# Neural-network predictions for real and hypothetical materials (not first-principles results)

Crystal; Symmetry; Case; Functional; Remark; Result
SrZrO3/Ba0.5Ca0.5Hf0.25Sn0.75O3 on CaSnO3(001); -; -; an ML model of a dielectric-dependent hybrid+SOC; this method failed a lab check; electron barrier from the first layer into the second -0.81 eV
Zr4W3SeO16; Pbam; -; ML-r²SCAN+U; -; predicted band gap 1.99 eV
Be4B/BP (001) interface; -; -; ML-r2SCAN meta-GGA; -; interface energy 1.66 J/m²
a-MgO-SiO2 (48 mol% SiO2, balance MgO); -; -; ML-r2SCAN meta-GGA; a learned potential made the glass; static dielectric constant 7.15
orthorhombic Y6AsS4; Cmcm; (1 3 0)-oriented surface; ML-r2SCAN meta-GGA; -; surface energy 0.77 J/m²
monoclinic Mg2GeS3; C2; evaluated at temperature T = 300 K; ML-r²SCAN+rVV10; -; isotopically pure lattice thermal conductivity 3.03 W/(m K)
tetragonal SrZn4Ga3 intermetallic; P4/mmm; -; ML-r2SCAN meta-GGA; -; bulk modulus 64 GPa
BeCo/Si (110) interface, with segregated Er; -; -; ML-r²SCAN with HSE06 band edges; "this method failed a lab check; 4f levels left out"; electron barrier 0.33 eV